Machine-learning estimates, not calculations

tetragonal TaRu (101) on a cubic HoHg (100) substrate / ML-predicted r2SCAN+rVV10 / ideal work of separation (W_sep): 3.23 J m-2
I41/amd TaBO4(110) on Fd-3m Ge(111) / ML-predicted r2SCAN+rVV10 / ideal work of separation (W_sep): 0.64 J m-2
orthorhombic YGe3 (001) on a hexagonal NbN (10-11) substrate / ML-predicted r2SCAN+rVV10 / ideal work of separation (W_sep): 2.85 J m-2
tetragonal CuBSe2 (103) on a tetragonal RbAlF4 (100) substrate / ML-predicted r2SCAN+rVV10 / ideal work of separation (W_sep): 0.42 J m-2
cubic HfIr3 (100) on a tetragonal OsAl2 (110) substrate / ML-predicted r2SCAN+rVV10 (remark: this method failed a lab check: work of separation) / ideal work of separation (W_sep): 4.99 J m-2
tetragonal TiAlN2 (001) [rock salt (100)] on an orthorhombic NiSb2 (101) substrate / ML-predicted r2SCAN+rVV10 / ideal work of separation (W_sep): 1.73 J m-2
cubic Pb (100) on a monoclinic ZrS3 (001) substrate / ML-predicted r2SCAN+rVV10 (remark: this method failed a lab check: work of separation) / ideal work of separation (W_sep): 0.4 J m-2
cubic ScRh3 (100) on a trigonal Ta2N (0001) substrate / ML-predicted r2SCAN+rVV10 / ideal work of separation (W_sep): 6.61 J m-2
tetragonal ZnP2 (001) on a rhombohedral Bi2Te2Se (0001) substrate / ML-predicted r2SCAN+rVV10 / ideal work of separation (W_sep): 0.33 J m-2
cubic ZnAl2S4 (100) on a cubic KI (100) substrate / ML-predicted r2SCAN+rVV10 / ideal work of separation (W_sep): 0.29 J m-2
P-3m1 Ti2O(01-11) on P4/mmm CuAu(001) / ML-predicted r2SCAN+rVV10 / ideal work of separation (W_sep): 3.09 J m-2
cubic ScAs (100) on a cubic RuS2 (100) substrate / ML-predicted r2SCAN+rVV10 (remark: this method failed a lab check: work of separation) / ideal work of separation (W_sep): 1.67 J m-2